Properties predicted by machine learning for materials that may not exist.

1. CoSr₃SbO₇ (I4mm, #107): ML-DFT-HSE06 predicted electronic band gap 2.14 eV
2. AgAuS2 (P21/c): ML-DFT-r2SCAN shear modulus G 15.2 GPa